1. PbZrO<sub>3</sub>/Pb<sub>0.5</sub>Sr<sub>0.5</sub>HfO<sub>3</sub> heterostructure (substrate: YLuO<sub>3</sub>(001)): an ML model of a dielectric-dependent hybrid + SOC (remark: this method failed a lab check) E<sub>c</sub>(Sr<sub>0.5</sub>Pb<sub>0.5</sub>HfO<sub>3</sub>) - E<sub>c</sub>(PbZrO<sub>3</sub>) 0.74 eV
2. β-AlGa<sub>0.75</sub>In<sub>0.25</sub>O<sub>3</sub>/β-Ga<sub>0.5</sub>Al<sub>1.5</sub>O<sub>3</sub> heterostructure (substrate: β-Al<sub>0.25</sub>Ga<sub>1.75</sub>O<sub>3</sub>(010)): an ML model of a dielectric-dependent hybrid + SOC (remark: this method failed a lab check) E<sub>c</sub>(β-Al<sub>1.5</sub>Ga<sub>0.5</sub>O<sub>3</sub>) - E<sub>c</sub>(β-AlIn<sub>0.25</sub>Ga<sub>0.75</sub>O<sub>3</sub>) 0.89 eV
3. AgNbO<sub>3</sub>/AgSbO<sub>3</sub> heterostructure (substrate: SrTiO<sub>3</sub>(001)): an ML model of a dielectric-dependent hybrid + SOC (remark: this method failed a lab check) E<sub>c</sub>(AgSbO<sub>3</sub>) - E<sub>c</sub>(AgNbO<sub>3</sub>) -1.42 eV
4. KTaO<sub>3</sub>/NaNbO<sub>3</sub> heterostructure (substrate: KTa<sub>0.75</sub>Nb<sub>0.25</sub>O<sub>3</sub>(001)): an ML model of a dielectric-dependent hybrid + SOC (remark: this method failed a lab check) E<sub>c</sub>(NaNbO<sub>3</sub>) - E<sub>c</sub>(KTaO<sub>3</sub>) -0.40 eV
5. β-AlGaO<sub>3</sub>/β-Ga<sub>1.25</sub>Al<sub>0.75</sub>O<sub>3</sub> heterostructure (substrate: β-AlIn<sub>0.5</sub>Ga<sub>0.5</sub>O<sub>3</sub>(010)): an ML model of a dielectric-dependent hybrid + SOC (remark: this method failed a lab check) E<sub>c</sub>(β-Al<sub>0.75</sub>Ga<sub>1.25</sub>O<sub>3</sub>) - E<sub>c</sub>(β-AlGaO<sub>3</sub>) -0.30 eV
6. SrTi<sub>0.25</sub>Sn<sub>0.75</sub>O<sub>3</sub>/SrTiO<sub>3</sub> heterostructure (substrate: NdGaO<sub>3</sub>(001)): an ML model of a dielectric-dependent hybrid + SOC (remark: this method failed a lab check) E<sub>c</sub>(SrTiO<sub>3</sub>) - E<sub>c</sub>(SrSn<sub>0.75</sub>Ti<sub>0.25</sub>O<sub>3</sub>) -1.26 eV
7. BaGe<sub>0.25</sub>Ti<sub>0.75</sub>O<sub>3</sub>/CaSnO<sub>3</sub> heterostructure (substrate: BaTi<sub>0.75</sub>Ge<sub>0.25</sub>O<sub>3</sub>(001)): an ML model of a dielectric-dependent hybrid + SOC (remark: this method failed a lab check) E<sub>c</sub>(CaSnO<sub>3</sub>) - E<sub>c</sub>(BaTi<sub>0.75</sub>Ge<sub>0.25</sub>O<sub>3</sub>) 0.60 eV
8. Ba<sub>0.5</sub>Ca<sub>0.5</sub>Hf<sub>0.25</sub>Sn<sub>0.75</sub>O<sub>3</sub>/Sr<sub>0.5</sub>Ba<sub>0.5</sub>HfO<sub>3</sub> heterostructure (substrate: PbZr<sub>0.25</sub>Hf<sub>0.75</sub>O<sub>3</sub>(001)): an ML model of a dielectric-dependent hybrid + SOC (remark: this method failed a lab check) E<sub>c</sub>(Ba<sub>0.5</sub>Sr<sub>0.5</sub>HfO<sub>3</sub>) - E<sub>c</sub>(Ba<sub>0.5</sub>Ca<sub>0.5</sub>Hf<sub>0.25</sub>Sn<sub>0.75</sub>O<sub>3</sub>) 1.33 eV
9. Ag<sub>0.5</sub>K<sub>0.5</sub>NbO<sub>3</sub>/LaLuO<sub>3</sub> heterostructure (substrate: LSAT(001)): an ML model of a dielectric-dependent hybrid + SOC (remark: this method failed a lab check) E<sub>c</sub>(LaLuO<sub>3</sub>) - E<sub>c</sub>(K<sub>0.5</sub>Ag<sub>0.5</sub>NbO<sub>3</sub>) 3.95 eV
10. SrSn0.25Ti0.75O3/LaScO3 on BiScO3(001): an ML model of a dielectric-dependent hybrid + SOC (remark: this method failed a lab check) E<sub>c</sub>(LaScO<sub>3</sub>) - E<sub>c</sub>(SrSn<sub>0.25</sub>Ti<sub>0.75</sub>O<sub>3</sub>) 2.43 eV
11. PbTiO<sub>3</sub>/SrZrO<sub>3</sub> heterostructure (substrate: La<sub>0.5</sub>Bi<sub>0.5</sub>InO<sub>3</sub>(001)): an ML model of a dielectric-dependent hybrid + SOC (remark: this method failed a lab check) E<sub>c</sub>(SrZrO<sub>3</sub>) - E<sub>c</sub>(PbTiO<sub>3</sub>) 2.09 eV
12. Ag<sub>0.5</sub>Na<sub>0.5</sub>NbO<sub>3</sub>/PbHfO<sub>3</sub> heterostructure (substrate: K<sub>0.5</sub>Ag<sub>0.5</sub>TaO<sub>3</sub>(001)): an ML model of a dielectric-dependent hybrid + SOC (remark: this method failed a lab check) E<sub>c</sub>(PbHfO<sub>3</sub>) - E<sub>c</sub>(Na<sub>0.5</sub>Ag<sub>0.5</sub>NbO<sub>3</sub>) 0.71 eV
13. β-Ga<sub>1.75</sub>In<sub>0.25</sub>O<sub>3</sub>/β-Ga<sub>0.75</sub>Al<sub>1.25</sub>O<sub>3</sub> heterostructure (substrate: β-Al<sub>0.5</sub>In<sub>0.5</sub>GaO<sub>3</sub>(001)): an ML model of a dielectric-dependent hybrid + SOC (remark: this method failed a lab check) E<sub>c</sub>(β-Al<sub>1.25</sub>Ga<sub>0.75</sub>O<sub>3</sub>) - E<sub>c</sub>(β-In<sub>0.25</sub>Ga<sub>1.75</sub>O<sub>3</sub>) 1.12 eV
14. LaInO3/Ba0.5Pb0.5SnO3 on LaGaO3(001): an ML model of a dielectric-dependent hybrid + SOC (remark: this method failed a lab check) E<sub>c</sub>(Ba<sub>0.5</sub>Pb<sub>0.5</sub>SnO<sub>3</sub>) - E<sub>c</sub>(LaInO<sub>3</sub>) -1.99 eV
15. β-Ga2O3/β-Al0.75In0.5Ga0.75O3 on β-Al0.25In0.25Ga1.5O3(001): an ML model of a dielectric-dependent hybrid + SOC (remark: this method failed a lab check) E<sub>c</sub>(β-Al<sub>0.75</sub>In<sub>0.5</sub>Ga<sub>0.75</sub>O<sub>3</sub>) - E<sub>c</sub>(β-Ga<sub>2</sub>O<sub>3</sub>) 0.12 eV
16. Na<sub>0.5</sub>K<sub>0.5</sub>SbO<sub>3</sub>/Pb<sub>0.5</sub>Ba<sub>0.5</sub>TiO<sub>3</sub> heterostructure (substrate: PbZr<sub>0.5</sub>Ti<sub>0.5</sub>O<sub>3</sub>(001)): an ML model of a dielectric-dependent hybrid + SOC (remark: this method failed a lab check) E<sub>c</sub>(Ba<sub>0.5</sub>Pb<sub>0.5</sub>TiO<sub>3</sub>) - E<sub>c</sub>(K<sub>0.5</sub>Na<sub>0.5</sub>SbO<sub>3</sub>) 1.86 eV
17. BaTiO<sub>3</sub>/BiSc<sub>0.75</sub>Al<sub>0.25</sub>O<sub>3</sub> heterostructure (substrate: CaHfO<sub>3</sub>(001)): an ML model of a dielectric-dependent hybrid + SOC (remark: this method failed a lab check) E<sub>c</sub>(BiAl<sub>0.25</sub>Sc<sub>0.75</sub>O<sub>3</sub>) - E<sub>c</sub>(BaTiO<sub>3</sub>) 0.89 eV
18. β-Ga<sub>1.75</sub>Al<sub>0.25</sub>O<sub>3</sub>/β-Al<sub>0.75</sub>In<sub>0.5</sub>Ga<sub>0.75</sub>O<sub>3</sub> heterostructure (substrate: β-Al<sub>0.5</sub>Ga<sub>1.5</sub>O<sub>3</sub>(−201)): an ML model of a dielectric-dependent hybrid + SOC (remark: this method failed a lab check) E<sub>c</sub>(β-Al<sub>0.75</sub>In<sub>0.5</sub>Ga<sub>0.75</sub>O<sub>3</sub>) - E<sub>c</sub>(β-Al<sub>0.25</sub>Ga<sub>1.75</sub>O<sub>3</sub>) -0.04 eV
19. β-In<sub>0.5</sub>Al<sub>1.5</sub>O<sub>3</sub>/β-Al<sub>1.25</sub>In<sub>0.5</sub>Ga<sub>0.25</sub>O<sub>3</sub> heterostructure (substrate: β-Al<sub>1.25</sub>In<sub>0.25</sub>Ga<sub>0.5</sub>O<sub>3</sub>(001)): an ML model of a dielectric-dependent hybrid + SOC (remark: this method failed a lab check) E<sub>c</sub>(β-Al<sub>1.25</sub>In<sub>0.5</sub>Ga<sub>0.25</sub>O<sub>3</sub>) - E<sub>c</sub>(β-Al<sub>1.5</sub>In<sub>0.5</sub>O<sub>3</sub>) -0.38 eV
20. Na<sub>0.5</sub>K<sub>0.5</sub>NbO<sub>3</sub>/Ag<sub>0.5</sub>K<sub>0.5</sub>TaO<sub>3</sub> heterostructure (substrate: K<sub>0.5</sub>Ag<sub>0.5</sub>Ta<sub>0.25</sub>Nb<sub>0.75</sub>O<sub>3</sub>(001)): an ML model of a dielectric-dependent hybrid + SOC (remark: this method failed a lab check) E<sub>c</sub>(K<sub>0.5</sub>Ag<sub>0.5</sub>TaO<sub>3</sub>) - E<sub>c</sub>(K<sub>0.5</sub>Na<sub>0.5</sub>NbO<sub>3</sub>) 0.65 eV
21. β-BGaO<sub>3</sub>/β-Ga<sub>2</sub>O<sub>3</sub> heterostructure (substrate: β-Al<sub>1.25</sub>Ga<sub>0.75</sub>O<sub>3</sub>(001)): an ML model of a dielectric-dependent hybrid + SOC (remark: this method failed a lab check) E<sub>c</sub>(β-Ga<sub>2</sub>O<sub>3</sub>) - E<sub>c</sub>(β-BGaO<sub>3</sub>) -0.78 eV
22. β-Al<sub>0.25</sub>In<sub>0.25</sub>Ga<sub>1.5</sub>O<sub>3</sub>/β-Ga<sub>0.75</sub>Al<sub>1.25</sub>O<sub>3</sub> heterostructure (substrate: β-Ga<sub>2</sub>O<sub>3</sub>(001)): an ML model of a dielectric-dependent hybrid + SOC (remark: this method failed a lab check) E<sub>c</sub>(β-Al<sub>1.25</sub>Ga<sub>0.75</sub>O<sub>3</sub>) - E<sub>c</sub>(β-Al<sub>0.25</sub>In<sub>0.25</sub>Ga<sub>1.5</sub>O<sub>3</sub>) 1.08 eV
23. LaAlO<sub>3</sub>/NaNbO<sub>3</sub> heterostructure (substrate: SrTiO<sub>3</sub>(001)): an ML model of a dielectric-dependent hybrid + SOC (remark: this method failed a lab check) E<sub>c</sub>(NaNbO<sub>3</sub>) - E<sub>c</sub>(LaAlO<sub>3</sub>) -2.04 eV
24. LaSc<sub>0.5</sub>Al<sub>0.5</sub>O<sub>3</sub>/Ba<sub>0.5</sub>Pb<sub>0.5</sub>Sn<sub>0.25</sub>Ti<sub>0.75</sub>O<sub>3</sub> heterostructure (substrate: CaZrO<sub>3</sub>(001)): an ML model of a dielectric-dependent hybrid + SOC (remark: this method failed a lab check) E<sub>c</sub>(Ba<sub>0.5</sub>Pb<sub>0.5</sub>Sn<sub>0.25</sub>Ti<sub>0.75</sub>O<sub>3</sub>) - E<sub>c</sub>(LaAl<sub>0.5</sub>Sc<sub>0.5</sub>O<sub>3</sub>) -2.91 eV